A (10$\bar{1}$0) slab of Rb$_{6}$Si$_{10}$O$_{23}$ [P$\bar{6}$2m, #189] was studied in ML-r²SCAN, where its E$_{vac}$ − E$_{VBM}$ equals 4.81 eV.
Within ML-r²SCAN+U, a (02-1)-oriented surface of ScLaN₆O₁₈ [#2] is found to have an E$_{vac}$ − E$_{VBM}$ of 8.20 eV.
A (120) slab of radium titanium oxide (RaTi$_{6}$O$_{12}$) [I4/m, #87] was studied in ML-r²SCAN+U, where its E$_{vac}$ − E$_{VBM}$ equals 3.77 eV.
A (210) slab of potassium silanide [Pnma, #62] was studied in ML-r²SCAN, where its E$_{vac}$ − E$_{VBM}$ equals 4.42 eV.
The (111) surface of Tl2Ca2HfTa2O10 [P21/c] was studied in ML-r²SCAN, where its E$_{vac}$ − E$_{VBM}$ equals 5.62 eV.
Within ML-r²SCAN, the (112) surface of InGa2FeO6 [C2/c] is found to have an E$_{vac}$ − E$_{VBM}$ of 6.38 eV.
Within ML-r²SCAN+rVV10, a (0001) slab of copper iron tin sulfide (Cu$_{2}$FeSn$_{3}$S$_{8}$) [R$\bar{3}$m, #166] is found to have an E$_{vac}$ − E$_{VBM}$ of 5.10 eV.
A (100) slab of gallium yttrium lutetium oxide (GaY$_{2}$LuO$_{6}$) [Pnma, #62] was studied in ML-r²SCAN, where its E$_{vac}$ − E$_{VBM}$ equals 5.92 eV.
Within ML-r²SCAN+D4, a (0001) slab of Bi$_{2}$Ge$_{2}$Se$_{5}$ [P$\bar{3}$m1, #164] is found to have an E$_{vac}$ − E$_{VBM}$ of 5.66 eV.
A (010) slab of SrSbTe$_{3}$ [P2$_{1}$2$_{1}$2$_{1}$, #19] was studied in ML-r²SCAN, where its E$_{vac}$ − E$_{VBM}$ equals 4.98 eV.
A (011) slab of Cs$_{2}$Ga$_{2}$As$_{2}$O$_{7}$ [Imm2, #44] was studied in ML-r²SCAN, where its E$_{vac}$ − E$_{VBM}$ equals 4.23 eV.
A (0001) slab of calcium cadmium arsenide (CaCd$_{2}$As$_{2}$) [P$\bar{3}$m1, #164] was studied in ML-r²SCAN, where its E$_{vac}$ − E$_{VBM}$ equals 4.19 eV.